Estimated by a model fitted to DFT

| Crystal | Functional | Remark | Work of separation W_sep [J/m2] |
|---|---|---|---|
| rhombohedral Pt₂Te₃(0001)/hexagonal C(0001) stack | ML-r2SCAN+rVV10 | - | 0.3 |
| cubic TiC(100)/orthorhombic InOF(011) stack | ML-r2SCAN+rVV10 | this method failed a lab check: work of separation | 1.44 |
| Cmcm CsCuO(110) on Immm Na2PtO2(001) | ML-r2SCAN+rVV10 | - | 0.38 |
| tetragonal W₅Si₃(101)/α-CdP₂(010) stack | ML-r2SCAN+rVV10 | this method failed a lab check: work of separation | 1.8 |